Estimates, from a fitted model

For each compound: ML-estimated energy of formation [eV per atom]; ML-estimated bulk modulus B [gigapascals]; ML-estimated Debye temperature [kelvin]; ML-estimated highest phonon frequency [cm⁻¹]
Pr2Tc2S7 is -1.40 90 324 405
trigonal H2O2Sr [P-3m1] is -2.01 31 335 3948
NaFe(SO4)2 (sodium iron(III) sulfate) is -1.73 45 436 1265
cubic Bi5Ho3S12 [I-43m] is -1.04 53 221 312
PdSi2 is -0.33 140 353 360
Cd2Li2O8SSm2 is -2.46 100 371 842
CdCl4Tl2 is -1.19 19 136 207
ErO3Pr is -3.84 150 401 602
orthorhombic SeTeZr [Pnma] is -1.25 35 202 244
FeIn3 is -0.02 72 282 248
ScBi (scandium bismuthide) is -0.89 60 220 183
SiV8 is -0.25 180 482 380
GePt2 is -0.39 200 236 232
B4CoSc is -0.68 220 880 912
As3Ru2 is -0.36 160 418 328
AgAs2 is 0.01 65 215 245